Output of a DFT surrogate for materials that may not exist (not calculations):

According to ML-r²SCAN+rVV10 shifted to the HSE06 gap, CsKO (space group P4/nmm, #129) has a refractive index perpendicular to the c axis at 589 nm of 1.91.